Predictions of a model fitted to DFT (not simulated directly):

When ZnMn2F6 [No. 136] is calculated with ML-r2SCAN+U and HSE06, the optical permittivity ε_opt is 2.3.

When a dilute Mn impurity in carbon [No. 194] is calculated with ML-r2SCAN+rVV10, the dissolution energy from the elemental solute is 5.0 eV.

We ran ML-r2SCAN+rVV10 on 1L-phosphorene/Ru(10-10) and found that its ideal work of separation (unrelaxed) is 5.2 J m-2.

We ran ML-DFT-r2SCAN on NbAl4V3O16 [No. 2] and found that its electronic contribution to the dielectric constant from r2SCAN is 4.0.

When an Ir_P center in InSiP3 [No. 62] is calculated with ML-DFT-HSE06 (remark: further charges may be stable), the E(0/−1) - E_VBM is 0.3 eV.

When Tb5Er10Pt6 [Im-3m] is calculated with ML-DFT-r2SCAN, the compression modulus is 67 GPa.

When Zn(SO4)2 [No. 12] is calculated with ML-r2SCAN+U+rVV10 (remark: without LO-TO splitting), the highest optical phonon frequency at Γ is 1395 cm-1.

We ran an ML model of a learned potential on glassy Se57Te26As17 and found that its mass density ρ_m is 4.7 g cm⁻³.

When the Zn0.4375Mg0.5625S0.875Se0.125/Al0.5Ga0.5As0.6875P0.3125 heterojunction on a (110) Ge substrate is calculated with ML-HSE06 with spin–orbit coupling (remark: this method failed a lab check), the hole barrier from the first layer into the second layer is -1.7 eV.

We ran ML-r2SCAN with HSE06's shift on glassy Ta2O5-HfO2-GeO2 (28.9 mol% GeO2 and 25.8 mol% Ta2O5, balance HfO2) (remark: a learned potential made the glass; this method failed a lab check) and found that its estimated Tauc bandgap E_g is 5.0 eV.

We ran ML-r2SCAN+rVV10 with HSE06 band edges on an Y_Se center in Sn3GeSe4 [No. 6] (under the most favorable growth conditions for the defect) (remark: further charges may be stable) and found that its defect formation energy with E_F halfway between the VBM and CBM is 2.9 eV.

When Hf3Nb2Ni3Sb3Pt2Au2 [No. 36] is calculated with ML-DFT-r2SCAN (remark: without LO-TO splitting), the highest optical phonon frequency at Γ is 241 cm-1.

We ran ML-r2SCAN+U on Ni11O12 [No. 151] and found that its elastic shear modulus is 97 GPa.

When BiAlN2 [No. 156] is calculated with ML-DFT-r2SCAN, the static dielectric constant ε_0 is 24.

When the Nd3NS3(100) surface [No. 62] (from the bulk band edges) is calculated with ML-DFT-r2SCAN (remark: 4f levels left out), the valence band maximum below the vacuum level is 5.0 eV.

When the (102) surface of AcMgReO6 [P-4m2] is calculated with ML-DFT-r2SCAN, the valence band maximum below the vacuum level is 6.4 eV.

When ThCr2N6 [No. 71] is calculated with ML-DFT-r2SCAN, the plasma energy ħω_p is 2.1 eV.

We ran ML-r2SCAN+rVV10 on the CaZnSbF(102) surface [No. 129] and found that its surface energy γ is 0.6 J m-2.

When the AlP/AlP0.6875As0.3125 heterojunction on a (110) GaP substrate is calculated with ML-HSE06 with spin–orbit coupling (remark: this method failed a lab check), the hole barrier from the first layer into the second layer is -0.3 eV.

We ran ML-DFT-r2SCAN on glassy Se52W48 (remark: a learned potential made the glass) and found that its static dielectric constant is 15.

When amorphous Si40La35Al25 oxide is calculated with ML-DFT-HSE06 (remark: a learned potential made the glass), the estimated band gap including tail states is 5.7 eV.

When EuPtTiTe5 [No. 36] is calculated with ML-DFT-r2SCAN, the plasma energy ħω_p is 1.7 eV.

We ran ML-DFT-r2SCAN on Ta4Nb4Fe7Sb8Rh [No. 1] and found that its conduction-band effective mass is 1.1 mₑ.

We ran ML-DFT-r2SCAN on the Sc–Zn exchange defect in Sc3ZnC4 [No. 71] (charge: 0) and found that its formation energy of a close antisite pair is 1.8 eV.

When the YSc2Al3(112) surface [No. 123] is calculated with ML-DFT-r2SCAN, the surface energy γ is 1.3 J m-2.

When glassy La2O3-WO3-Al2O3-TiO2 (29.4 mol% TiO2, 24.5 mol% La2O3 and 15.4 mol% Al2O3, balance WO3) is calculated with ML-r2SCAN with HSE06's shift (remark: a learned potential made the glass; this method failed a lab check), the estimated Tauc bandgap E_g is 4.4 eV.

We ran ML-DFT-r2SCAN on Y3Cu2Al7 [No. 166] and found that its elastic shear modulus is 71 GPa.

We ran ML-HSE06 with spin–orbit coupling on the GaSb0.625As0.375/Si0.6875Ge0.1875Sn0.125 heterojunction on a (001) Si0.75Ge0.25 substrate (remark: this method failed a lab check) and found that its electron barrier from the first layer into the second layer is -0.3 eV.

When HfZrO4 [P1] (at 300 K) is calculated with ML-DFT-r2SCAN, the isotope-pure lattice thermal conductivity (LTC) is 7 W/(m·K).

We ran ML-r2SCAN+rVV10 with HSE06 band edges on H-phase Ti2AlN(0001) on orthorhombic LaAsTe(001) (remark: this method failed a lab check) and found that its E_c − E_F at the interface is 0.0 eV.

When the MoCrB2(100) surface [No. 109] is calculated with ML-RPBE, the S adsorption energy (RPBE) is -2.4 eV.

When Dy3Au3Sb4 [No. 220] (T = 300 K) is calculated with ML-DFT-r2SCAN, the isotope-pure lattice thermal conductivity (LTC) is 1.3 W/(m·K).